Estimated by a model fitted to DFT

crystal & theory & remark & result \\
\hline
film of tetragonal TaP(101) on monoclinic B$_4$C(010) & estimated r²SCAN+rVV10 & this method failed a lab check: work of separation & work of interfacial separation 3.4 J/m2 \\
I4/mmm WSi2(110) on Cmmm Nb5B6(010) & estimated r²SCAN+rVV10 & - & work of interfacial separation 4.7 J/m2 \\
film of fcc Ag(100) on monoclinic Pd$_5$B$_2$(201) & estimated r²SCAN+rVV10 & - & work of interfacial separation 2.6 J/m2 \\
film of orthorhombic Cr$_3$C$_2$(001) on hcp Lu(10$\bar{1}$0) & estimated r²SCAN+rVV10 & - & work of interfacial separation 4.1 J/m2 \\
film of B2 HoRh(100) on tetragonal CuInS$_2$(110) & estimated r²SCAN+rVV10 & this method failed a lab check: work of separation & work of interfacial separation 2.5 J/m2 \\
film of C15 YNi$_2$(111) on tetragonal AuI(001) & estimated r²SCAN+rVV10 & this method failed a lab check: work of separation & work of interfacial separation 2 J/m2 \\
film of cubic Rb$_2$O(110) on tetragonal CuGaSe$_2$(110) & estimated r²SCAN+rVV10 & - & work of interfacial separation 1.1 J/m2 \\
film of rhombohedral Ba$_2$BiSbO$_6$(01$\bar{1}$2) on tetragonal LaOCl(001) & estimated r²SCAN+rVV10 & - & work of interfacial separation 0.3 J/m2 \\
film of hexagonal Ti$_2$InN(0001) on hexagonal Na$_3$As(0001) & estimated r²SCAN+rVV10 & this method failed a lab check: work of separation & work of interfacial separation 1.2 J/m2 \\
P-6m2 MoC(10-10) on Pnma HfSi(210) & estimated r²SCAN+rVV10 & - & work of interfacial separation 3.6 J/m2 \\
film of cubic HfRu(100) on tetragonal CuInSe$_2$(110) & estimated r²SCAN+rVV10 & this method failed a lab check: work of separation & work of interfacial separation 2.6 J/m2 \\
film of hexagonal Tb(10$\bar{1}$0) on cubic ScAs(100) & estimated r²SCAN+rVV10 & - & work of interfacial separation 2 J/m2 \\
film of bcc Na(100) on fcc Pd(111) & estimated r²SCAN+rVV10 & - & work of interfacial separation 1.9 J/m2 \\
Pm-3m AuZn(110) on R-3 CaSnF6(01-12) & estimated r²SCAN+rVV10 & this method failed a lab check: work of separation & work of interfacial separation 0.5 J/m2 \\
film of trigonal CaI$_2$(0001) on wurtz-stannite Cu$_2$HgSiSe$_4$(010) & estimated r²SCAN+rVV10 & - & work of interfacial separation 0.2 J/m2 \\
film of cubic ZrIr$_3$(100) on rhombohedral LaCuO$_3$(01$\bar{1}$2) & estimated r²SCAN+rVV10 & - & work of interfacial separation 6.1 J/m2 \\
film of wurtzite-stannite Cu$_2$MgSiSe$_4$(010) on trigonal CaCd$_2$P$_2$(10$\bar{1}$1) & estimated r²SCAN+rVV10 & - & work of interfacial separation 0.6 J/m2 \\
film of cubic LaRh$_2$(111) on cubic Ca(100) & estimated r²SCAN+rVV10 & - & work of interfacial separation 2 J/m2 \\
film of fcc Al(100) on L12 Ni$_3$Si(100) & estimated r²SCAN+rVV10 & - & work of interfacial separation 5 J/m2 \\
film of orthorhombic Rb$_2$PtS$_2$(013) on cubic NaF(100) & estimated r²SCAN+rVV10 & - & work of interfacial separation 0.4 J/m2 \\
film of hexagonal Nb$_3$S$_4$(10$\bar{1}$0) on C15 MgCu$_2$(110) & estimated r²SCAN+rVV10 & - & work of interfacial separation 1.8 J/m2 \\
P63/mmc Re(10-10) on Pnma TcP3(100) & estimated r²SCAN+rVV10 & this method failed a lab check: work of separation & work of interfacial separation 3.8 J/m2 \\
film of cubic V$_3$Ge(100) on ε-Cu$_{15}$Si$_4$(100) & estimated r²SCAN+rVV10 & - & work of interfacial separation 3.7 J/m2 \\
film of cubic YbHg(100) on orthorhombic Zr$_3$AlN(021) & estimated r²SCAN+rVV10 & - & work of interfacial separation 2.5 J/m2 \\
C2 Ni5Ge3(100) on Pm-3m TlBr(110) & estimated r²SCAN+rVV10 & this method failed a lab check: work of separation & work of interfacial separation 1 J/m2 \\
film of CsCl-type NdHg(110) on trigonal ZrSe$_2$(0001) & estimated r²SCAN+rVV10 & this method failed a lab check: work of separation & work of interfacial separation 1.2 J/m2 \\
film of tetragonal Nb$_4$N$_5$(001) on trigonal Ni$_2$In$_3$(01$\bar{1}$1) & estimated r²SCAN+rVV10 & - & work of interfacial separation 1.9 J/m2 \\
film of hexagonal Ti$_2$InN(0001) on orthorhombic CaTi$_2$O$_4$(021) & estimated r²SCAN+rVV10 & - & work of interfacial separation 3.3 J/m2 \\
film of orthorhombic IrSi(010) on monoclinic Nb$_6$C$_5$(11$\bar{1}$) & estimated r²SCAN+rVV10 & - & work of interfacial separation 3.5 J/m2 \\
film of AlB2-type YbSi$_2$(11$\bar{2}$0) on orthorhombic HfTe$_5$(010) & estimated r²SCAN+rVV10 & - & work of interfacial separation 0.5 J/m2 \\
film of hexagonal Zr(0001) on tetragonal CsAgO(110) & estimated r²SCAN+rVV10 & this method failed a lab check: work of separation & work of interfacial separation 2.2 J/m2 \\
Ir(111) on top of rock salt-type TaC(001) & estimated r²SCAN+rVV10 & this method has passed no lab check, and failed one on pairs that react & work of separation (WoS) 3.6 J/m2 \\